Estimates, from a fitted model

ML-estimated volume per atom V₀ [Å³]:
KTbSiS₄ 25
CsPdF3 17.7
Sr₀.₉₈Ca₀.₀₂Cu₂O₂ 14.8
Cd12Ru17(B4O29)2 11.1
LaSi₆B₇Pb₆O₃₀ 12.0
AgBe₂V₃S₁₀ 19.0
MnSc4B2O10 [P21/c] 10.6
Gd₇S₂₄As₆ 23
VCu₂Te₃ 24
SmTiNi₁₁ 12.6
Li₂BTi₆Dy 17.7
Er2B5F21 13.3
ZnP₂H₈O₈ 9.9
Hg₂NCl 22
Nb₄Mn₄Si₇ 13.6
K7NdCo3S8 27